Estimates for ideal, clean interfaces

Crystal	Method	Work of separation [J/m²]
P212121 BeO2H2(001) on Fm-3m PbTe(100)	ML-estimated r²SCAN+rVV10	0.4